Surrogate-model predictions for known or invented materials:

W$_2$BaTeO$_9$ [P2$_1$], absolute temperature 300 K / ML-r2SCAN meta-GGA / median τ$_{ph}$ (heat carriers): 5.3 ps
ZnRbP$_3$O$_9$ [Pnma], absolute temperature 300 K / ML-r2SCAN meta-GGA / median τ$_{ph}$ (heat carriers): 3.25 ps
UCa$_3$SrGe$_4$Te$_3$Se$_6$ [I4/m], absolute temperature 300 K / ML-r2SCAN+rVV10 / median τ$_{ph}$ (heat carriers): 4.7 ps
Ni$_2$SrO$_4$ [P2$_1$/m], absolute temperature 300 K / ML-r2SCAN+U / median τ$_{ph}$ (heat carriers): 6.8 ps
SrCu$_3$As$_4$O$_{14}$ [P2$_1$/c], absolute temperature 300 K / ML-r2SCAN+U / median τ$_{ph}$ (heat carriers): 7.6 ps
Cr$_2$NiSiO$_4$ [C2/m], absolute temperature 300 K / ML-r2SCAN+U / median τ$_{ph}$ (heat carriers): 8.1 ps
TeVO$_4$ [Cmcm], absolute temperature 300 K / ML-r2SCAN+U / median τ$_{ph}$ (heat carriers): 12.6 ps
VAlO$_4$ [P$\bar{1}$], absolute temperature 300 K / ML-r2SCAN meta-GGA / median τ$_{ph}$ (heat carriers): 13.5 ps
LiY2RuO6 [P21/c], at 300 K / ML-r2SCAN meta-GGA / median τ$_{ph}$ (heat carriers): 7.6 ps
CuAgAl2S4 [Fmm2], at 300 K / ML-r2SCAN meta-GGA / median τ$_{ph}$ (heat carriers): 6.9 ps
Al$_4$HgSb$_4$S [R3m], absolute temperature 300 K / ML-r2SCAN meta-GGA / median τ$_{ph}$ (heat carriers): 12.3 ps
Pr$_4$Te$_3$W$_3$O$_{24}$ [C2/c], absolute temperature 300 K / ML-r2SCAN meta-GGA / median τ$_{ph}$ (heat carriers): 11.0 ps